# Estimates from a network trained on simulations for materials that may not exist (not first-principles results)

With an ML model of a dielectric-dependent hybrid+SOC, we obtain for the β-Al₀.₅Ga₁.₅O₃/β-Al₀.₅In₀.₂₅Ga₁.₂₅O₃ heterojunction, coherently strained to (010)-oriented β-Al₁.₂₅Ga₀.₇₅O₃ (remark: this method failed a lab check) an electron barrier from the first layer into the second of -0.34 eV.